# Properties predicted by machine learning for possibly hypothetical materials (not first-principles results)

| Crystal | Symmetry | Functional | Width of the hyperbolic region [eV] |
|---|---|---|---|
| Y4Pd3Zn | Pmm2, No. 25 | ML-r2SCAN meta-GGA | 0.000 |
| Ta3Co2Ru3 | I4mm, No. 107 | ML-r2SCAN meta-GGA | 0.000 |